Estimates for ideal, clean interfaces

Formula, Theory, Remark, Result
Pm-3m YPt3(111) on P-3m1 SrMg2N2(0001), ML-estimated r²SCAN+rVV10, this method failed a lab check: work of separation, work of interfacial separation 1.9 J m-2
orthorhombic Ta3N5 (001) on layered LiNbO2 (0001), ML-estimated r²SCAN+rVV10, -, work of interfacial separation 1.9 J m-2
rhombohedral RbTbS2 (10-14) on cubic NaBr (110), ML-estimated r²SCAN+rVV10, -, work of interfacial separation 0.4 J m-2
Fd-3m Bi2Ru2O7(100) on P21/m Nb2Se3(10-1), ML-estimated r²SCAN+rVV10, -, work of interfacial separation 0.9 J m-2
Na (110) on top of MoO3 (100) (molybdite structure), ML-estimated r²SCAN+rVV10, this method failed a lab check: a work of adhesion's change between two substrates, work of separation (WoS) 2.3 J m-2
cubic TaN (100) on hexagonal LaSeF (10-12), ML-estimated r²SCAN+rVV10, this method failed a lab check: work of separation, work of interfacial separation 1.1 J m-2
cubic ScS (100) on orthorhombic Ni3B (011), ML-estimated r²SCAN+rVV10, -, work of interfacial separation 2.5 J m-2
tetragonal NbAs (101) on fcc Au (110), ML-estimated r²SCAN+rVV10, -, work of interfacial separation 2.5 J m-2
Immm Nb3B4(001) on Pnma PdSi(111), ML-estimated r²SCAN+rVV10, -, work of interfacial separation 3.8 J m-2
Sr (111) on top of MgCO3 (10−14) (calcite structure), ML-estimated r²SCAN+rVV10, this method failed a lab check: a work of adhesion's change between two substrates, work of separation (WoS) 0.6 J m-2
bcc Ta (110) on monoclinic CaTiSiO5 (100), ML-estimated r²SCAN+rVV10, this method failed a lab check: work of separation, work of interfacial separation 2.2 J m-2
C2/m CoGe(001) on Fm-3m ThO2(111), ML-estimated r²SCAN+rVV10, this method failed a lab check: work of separation, work of interfacial separation 1.6 J m-2